## LaMg3(111) on ZrRu(100)
ML-r2SCAN+rVV10 results
remark: this method failed a lab check
separation work: 3.4 J/m²

## Al0.875In0.125N–In0.0625Al0.25Ga0.6875N heterointerface on a (0001) AlN substrate
ML-HSE06+SOC results
remark: this method failed a lab check
conduction-band offset (second layer minus the first layer): -0.5 eV

## NbZn7 (space group Fm-3m)
ML-r2SCAN results
K0: 110 GPa

## amorphous As14Se59S27
ML-r2SCAN with HSE06's shift results
remark: a learned potential made the glass; this method failed a lab check
predicted Tauc gap energy ET: 1.7 eV

## ScAl3N4 (space group Amm2), Hf_Sc
an ML model of the study of a defect (r2SCAN, against HSE06's band edges) results
remark: further charges may be stable
formation energy of the defect with the Fermi level at mid-gap, under growth conditions that favour it: -0.7 eV

## C5H4N2O5Ba (space group P-1)
ML-HSE06 results
predicted VBM–CBM gap: 4.7 eV

## NaGe2N3 (space group Cmc2_1)
ML-r2SCAN results
electronic contribution to the dielectric constant from r2SCAN: 4.6

## non-crystalline Ta0.76Na0.19Ge0.05O2.1
ML-r2SCAN+rVV10 results
remark: a learned potential made the glass
density: 6.9 g cm⁻³

## Ca2CdO2Cl2 (space group C2/m), Tm on Cd's site
ML-HSE06 results
remark: further charges may be stable; 4f levels left out
(+/0) level relative to the valence band maximum: 4.4 eV

## Ra2ZrSn3O8 (space group Pmn2_1)
ML-HSE06 results
predicted VBM–CBM gap: 2.1 eV

## BaGd2Tl4WO9 (space group P-3m1), O_i, defect formation energy minimized over growth conditions
ML-r2SCAN with HSE06 band edges results
remark: further charges may be stable
E_form (EF at midgap): 1.1 eV

## C17H16N4 (space group Pc), (112) surface
ML-r2SCAN+rVV10 results
surface energy σ: 0.1 J/m²

## non-crystalline Ca0.41Ti0.33Al0.26O1.46
ML-r2SCAN+rVV10 results
remark: a learned potential made the glass
Young's modulus: 92 GPa

## Ca2Al3Si5 (space group Cmmm)
ML-r2SCAN results
shear elastic modulus: 30 GPa

## MgZr9In2 (space group P4/mmm)
ML-r2SCAN results
ωp: 2.7 eV

## a-Si2Sc2O7/4H-SiC stack
ML-r2SCAN with hybrid band edges results
remark: a learned potential made the glass; this method failed a lab check
conduction-band offset (insulator minus the semiconductor): 1.8 eV

## BaCa2RhZn5 (space group Immm)
ML-r2SCAN results
E_form: -0.3 eV per atom

## LaSc0.75Ga0.25O3–Sr0.5Pb0.5Hf0.75Sn0.25O3 heterointerface on a (001) SrTiO3 substrate
an ML model of a dielectric-dependent hybrid+SOC results
remark: this method failed a lab check
valence-band offset (first layer minus the second layer): -0.7 eV

## Ir(001)/VC(110) interface
ML-r2SCAN+rVV10 results
remark: this method failed a lab check
ideal work of separation (W_sep): 5.6 J/m²

## FZr2N2(01-15) slab (space group R-3m)
ML-RPBE results
RPBE-calculated oxygen adsorption energy ΔE_O*: -1.0 eV

## CdAg2Bi2 (space group Cmcm), neutral Bi vacancy, Bi-rich
ML-r2SCAN+rVV10 results
ΔEf: 0.7 eV

## LaGaO3(100)/MgGeN2(010)
ML-r2SCAN+rVV10 with HSE06 band edges results
valence-band offset (film minus the substrate): -1.5 eV

## AuTlNiF6 (space group C2)
ML-r2SCAN+U and HSE06 results
static dielectric constant ε0: 8

## SiO2 (space group P3221), Al on Si's site
ML-HSE06 results
remark: further charges may be stable
(0/-) level relative to the valence band maximum: 1.3 eV